| compound | theory | interfacial energy γ [J/m²] |
|---|---|---|
| film of AgZn on InP(001) | ML-DFT-r2SCAN | 0.6 |
| film of PtGa2 on InAs(001) | ML-DFT-r2SCAN | 0.8 |